These notes report only estimates from a machine-learned model of what the named methods would give, not calculations or measurements. Some random noise has been added.

In ML-predicted HSE06, the binding energy (energy released when two neutral defects form a neutral pair) associated with O on the As sublattice and the Zn interstitial in adjacent positions in the BAs (F-43m) lattice is about 3.4 eV.
Entry for the nearest-neighbour pair of a single Cu adatom and vanadium substituting for W in monolayer WS2: ML-predicted HSE06 binding energy (neutral pair relative to its separate neutral parts, positive if bound) = 2.4 eV.
With ML-predicted HSE06, the association energy (energy released on pairing, with all species neutral) for the Zr_i defect next to interstitial C in bulk 2H-WSe2 is about 2.18 eV.
The table lists the ML-predicted HSE06 defect-defect binding energy for the 1NN complex of a single Li interstitial with the V_N defect in orthorhombic Si2N2O (remark: all defects neutral) as about 4.0 eV.
Question: For the 1NN complex of one Fe atom in place of a host Ti atom with Ga at a site normally held by Ti in anatase TiO2 (remark: all defects neutral), what is the pairwise binding energy in ML-predicted HSE06? Answer: 0.7 eV.
ML-predicted HSE06 | ZrO2 (P21/c) containing Cd occupying one Zr site and one S atom in an interstitial position as nearest neighbours | neutral-pair binding energy (positive when the pair is more stable than its separate neutral parts) | 2.70 eV
For reference, the ML-predicted HSE06 defect-defect binding energy for 3C-SiC containing O at an interstitial site and the Mg-on-Si substitution as nearest neighbours (remark: all defects neutral) is about 1.55 eV.
Applied to the nearest-neighbour pair of a single W interstitial and Zr occupying one Ca site in CaF2, ML-predicted HSE06 gives the complex binding energy (sum of the two neutral formation energies minus that of the neutral pair) as about -0.2 eV.
